* Ca2LaCr2 [R-3, no. 148]: ML-r2SCAN meta-GGA spin-orbit-corrected formation energy per atom 0.16 eV per atom
* NiCu4Si3 [I4/mmm, no. 139]: ML-r2SCAN meta-GGA width of the hyperbolic region 0.000 eV